Machine-learning estimates, not calculations

1. diamond cubic silicon, complex formed by a substitutional indium dopant and interstitial vanadium: ML-estimated hybrid DFT (HSE06) binding energy (positive if they attract) (In_Si(-1) + vanadium_i(+2) → In_Si–vanadium_i(+1)) 1.12 eV
2. diamond (C), nearest-neighbor pair of fluorine at a carbon site and boron on the carbon site: ML-predicted HSE06 fixed-charge binding energy (q = 0) 3.12 eV
3. germanium, complex of S at a site normally held by Ge and Be substituting for Ge at nearest-neighbour separation: ML-HSE06 binding energy (positive if they attract) (Be_Ge(-2) + S_Ge(+2) → Be_Ge–S_Ge(0)) 1.41 eV
4. bixbyite In2O3 [Ia-3], Mn at an interstitial site paired with Cl at a site normally held by O at nearest-neighbour distance: surrogate HSE06 binding energy with pair and constituents neutral -0.05 eV
5. anatase TiO2, nearest-neighbor pair of a Li interstitial and substitutional Ni on the Ti sublattice: surrogate HSE06 E_B (neutral) 2.39 eV
6. monoclinic ZrO2, one Sr atom in place of a host Zr atom and Li substituting for Zr on neighbouring sites: ML-estimated HSE06 binding energy of the pair in charge state 0 1.6 eV
7. wurtzite GaN, nearest-neighbor pair of a Ga interstitial and Lu on the Ga site: estimated HSE06 binding energy (positive if they attract) (Fermi level at the valence band's top) 1.01 eV
8. α-Al2O3, nearest-neighbour pair of one C atom in an interstitial position and substitutional Be on the Al site: ML-HSE06 binding energy (positive if they attract) (Be_Al(-1) + C_i(+4) → Be_Al–C_i(+3)) 3.72 eV
9. monoclinic HfO2, nearest-neighbor pair of a N interstitial and the O vacancy: ML-HSE06 complex binding energy with E_F at mid-gap 2.39 eV
10. 4H-SiC, Be-on-Si substitution paired with one Cl atom in an interstitial position at nearest-neighbour distance: estimated HSE06 complex binding energy with E_F at mid-gap 2.57 eV
11. β-Ga2O3, Fe substituting for Ga paired with Si substituting for Ga: ML-estimated HSE06 pair binding energy for a Fermi level at the host's own trapped hole's level -0.23 eV
12. α-quartz SiO2, nearest-neighbor pair of a Na_i interstitial and Li replacing a Si atom: ML-HSE06 pair binding energy at total charge 0 2.26 eV